Machine-learning estimates for known or invented materials (not first-principles results).

Compound  Symmetry  Case  Method  Remark  Result
ZnHgSi2P4  I-4, tetragonal  Vac_Si, under the most favorable growth conditions for the defect  ML-r2SCAN with HSE06 band edges  further charges may be stable  formation energy for EF in the middle of the band gap 2.06 eV
LaZnF5  C2/c, monoclinic  Zn_i, under the most favorable growth conditions for the defect  ML-r2SCAN with HSE06 band edges  further charges may be stable  formation energy for EF in the middle of the band gap 0.21 eV
BaSeS3  P2_1/m, monoclinic  Vac_S, under the most favorable growth conditions for the defect  ML-r2SCAN with HSE06 band edges  further charges may be stable  formation energy for EF in the middle of the band gap 0.44 eV
PbSiC2  P-4m2, tetragonal  Vac_Si, under the most favorable growth conditions for the defect  ML-r2SCAN with HSE06 band edges  further charges may be stable  formation energy for EF in the middle of the band gap 3.56 eV
FeC3O3S  P-1, triclinic  H_i  an ML model of the study of a defect (r2SCAN, against HSE06's band edges, with one trapped carrier's self-interaction removed)  further charges may be stable  mid-gap defect formation energy in the most favourable chemical-potential limit 1.51 eV
CdGa4P4S  R3m, rhombohedral  F_S, under the most favorable growth conditions for the defect  ML-r2SCAN with HSE06 band edges  further charges may be stable  formation energy for EF in the middle of the band gap 0.92 eV
HfS2 (hafnium disulphide)  I-42d, tetragonal  F_S, under the most favorable growth conditions for the defect  ML-r2SCAN with HSE06 band edges  further charges may be stable  formation energy for EF in the middle of the band gap 0.62 eV
SrAg2SiS4  I222, orthorhombic  La_Sr, under the most favorable growth conditions for the defect  ML-r2SCAN with HSE06 band edges  further charges may be stable  formation energy for EF in the middle of the band gap 1.10 eV
RbMgAs3O9  P-6c2, hexagonal  Ni_Mg, under the most favorable growth conditions for the defect  ML-r2SCAN with HSE06 band edges  further charges may be stable  formation energy for EF in the middle of the band gap 0.12 eV
RbZnAuS2  Cccm, orthorhombic  Ba_Rb, under the most favorable growth conditions for the defect  ML-r2SCAN+rVV10 with HSE06 band edges  further charges may be stable  formation energy for EF in the middle of the band gap 0.92 eV
Ba2Sr3Al6Ga4S20  P-1, triclinic  Al_Sr, under the most favorable growth conditions for the defect  ML-r2SCAN with HSE06 band edges  further charges may be stable  formation energy for EF in the middle of the band gap 1.59 eV
La4Al2O9  P2_1/c, monoclinic  Vac_Al, under the most favorable growth conditions for the defect  ML-r2SCAN with HSE06 band edges  further charges may be stable  formation energy for EF in the middle of the band gap 2.06 eV